Compound; Space group; Case; Method; Remark; Result
AuW2Rh2IrIn4Mg8; P4/mmm; -; ML-DFT (r2SCAN); -; interband imaginary permittivity ε″ at 2 eV 19
InNb8; I4/mmm; -; ML-DFT (r2SCAN); -; Debye temperature 269 K
Ba2Sb4GeS10; P4_2/mbc; -; ML-r2SCAN+rVV10; -; basal-plane hole effective mass 1.1 m_0
In2Y3C; Cmmm; -; ML-DFT (r2SCAN); -; reflectivity (550 nm) 52 %
Fe(110)/CaF2(110) interface; -; -; ML-r2SCAN+rVV10; this method failed a lab check; work of adhesion (capped at twice the metal surface energy) 0.7 J/m2
Er2TeSe; R3m; -; ML-r2SCAN+rVV10; 4f moments left out; total magnetic moment per atom 0.00 μ_B/atom
Nb5Co6CN6; R-3m; -; ML-DFT (r2SCAN); probably metallic, and in good metals electrons carry most of the heat; minimum lattice contribution to the thermal conductivity 1.8 W/mK
amorphous Ta70Hf16Si14 oxide; -; -; ML-r2SCAN+rVV10; a learned potential made the glass; bond length (mean) 1.94 angstrom
CoNiPd6; P4/mmm; -; ML-DFT (r2SCAN); probably metallic, and in good metals electrons carry most of the heat; minimum lattice contribution to the thermal conductivity 0.9 W/mK
Ta2Rb4O7; P-3m1; (10-11)-oriented surface, from the bulk band edges; ML-DFT (r2SCAN); -; conduction band minimum below the vacuum level 0.4 eV
Ba2Co4Si3As; P63/mmc; -; ML-DFT (r2SCAN); -; minimum unscreened plasma frequency 1.4 eV
Pb2Sb2S7; Fd-3m; -; ML-hybrid DFT (HSE06); -; αe 50 Å³ per formula unit